Estimated by a model fitted to DFT

The first-neighbour pair formed by the V_Si defect and the Mg-on-Si substitution in α-quartz SiO2 was studied in estimated HSE06, where its binding energy (positive if they attract) (Mg_Si(-2) + v_Si(-3) → Mg_Si–v_Si(-5)) equals -2.24 eV.